Cu3B2Ta3O15H3 in Cc by ML-r2SCAN => saturation magnetisation μ_0M_s 0.030 T
Ce(001) on SiO2(101) (α-cristobalite structure) by ML-r2SCAN+rVV10 (remark: this method failed a lab check) => wetting angle θ 130 degrees
C12H20N2O5 in P-1 by ML-r2SCAN with spin–orbit coupling => valence-band linear Rashba/Dresselhaus spin-splitting coefficient 0.0000 eV Å
Ta7HoO19 in P-6c2 by ML-r2SCAN and HSE06 => largest longitudinal piezoelectric voltage constant 3 mV m/N
Ac4N2SeS2 in C2/m by ML-r2SCAN shifted to the HSE06 gap => long-wavelength birefringence 0.058
CdGeTe2 (001) surface in Pnma, from the bulk band edges by ML-HSE06 => conduction band minimum below the vacuum level 3.95 eV
Rh2MgO4 in Fd-3m by ML-r2SCAN+U and HSE06 => ionic dielectric constant 3.28
Ac2O2Se in P-3m1 by ML-r2SCAN => electron effective mass in the ab plane 0.47 m_e
Mg24Au2Te13Se13 in R3 by ML-HSEsol => estimated SOC-corrected band gap 1.12 eV
Sc4PtY5 in P4/mmm by ML-r2SCAN => volume-normalised absorption cross-section of a small spherical particle in water over 400–700 nm 22.8 μm²/μm³
Zr9Hf9As4C4N4 in P-3c1 by ML-r2SCAN => C33 316 GPa
Pd5Al3 in Cmmm by ML-r2SCAN => interband imaginary permittivity ε″ at 5 eV 5.99
In4Ni6Rb in P-3m1 by ML-r2SCAN+rVV10 (remark: probably metallic, and in good metals electrons carry most of the heat) => lower limit of lattice thermal conductivity 0.552 W/m·K
InPt2Ca8 in C2/m by ML-r2SCAN => ρ0λ along the best axis 25.9 ×10⁻¹⁶ Ω m²
CaMgGe2O6 in P21/c by ML-r2SCAN => Poisson's ratio (μ) 0.262
Li2Rh3La in P6/mmm by ML-r2SCAN => elastic anisotropy index Aᵁ 0.61